Properties predicted by machine learning for real and hypothetical materials (not simulated directly):

SrPbMo₂O₈ in #119 / ML-r²SCAN / optical dielectric constant: 3.70
RbCrS₂ in #166 / ML-r²SCAN / electronic contribution to the dielectric constant from r2SCAN: 6.22
FrH₃PO₃F in #14 / ML-r2SCAN and r2SCAN+rVV10 / optical dielectric constant: 2.30
CsCd₂GaTe₄ in #121 / ML-r²SCAN / optical dielectric constant: 6.85
alpha-rubidium oxalate / ML-r²SCAN / optical dielectric constant: 2.35
Tl₂Ga₂NiC₇N₁₀ in #122 / ML-r²SCAN / electronic contribution to the dielectric constant from r2SCAN: 3.16
KAs₂AuSeS₇ in #166 / ML-HSE / optical dielectric constant: 5.81
LaPtNbO₆ in #1 / ML-HSE / optical dielectric constant: 5.04
BiZrNbO₆ in #149 / ML-PBE0 / optical dielectric constant: 5.03
In6ReO12 in R-3 / ML-HSE / optical dielectric constant: 4.71
Ba₂MgLa₃C₃O₉N₃ in #146 / ML-HSE / optical dielectric constant: 3.68
CaSn₂S₃ in #11 / ML-r²SCAN / optical dielectric constant: 9.7